YScTe3 (space group C2/m), Te vacancy
functional: ML-hybrid DFT (HSE06)
remark: further charges may be stable
transition level above valence band (+1/0): 0.75 eV

MnZn2SiS5 (space group I222)
functional: ML-DFT (r2SCAN)
shear modulus: 26.3 GPa

Re(0001) on LaOBr(001) (matlockite structure)
functional: ML-r2SCAN+rVV10 with HSE06 band edges
electron barrier: 1.42 eV

AgCuF3 (space group P-31m)
functional: ML-DFT (r2SCAN)
hole mass: 6.0 m_e

Zn2Sn2Sb3As (space group C2), Ag on Zn's site
functional: an ML model of the study of a defect (r2SCAN+rVV10, against HSE06's band edges)
remark: further charges may be stable
defect's formation energy in mid-gap, under the growth that favours it: 0.50 eV

NbTa4S8 (space group P63/mmc)
functional: ML-DFT (r2SCAN)
energy of formation: -1.32 eV/atom

TlCo₁₂InC₆Te₄ (space group P-6, hexagonal)
functional: ML-DFT (r2SCAN)
bulk modulus: 90 GPa

amorphous cobalt-tantalum-boron (45 at.% Co, 31 at.% Ta and 24 at.% B)
functional: ML-DFT (r2SCAN)
remark: a learned potential made the glass; the modulus is about 15% above a fully relaxed glass's
Young's modulus: 211 GPa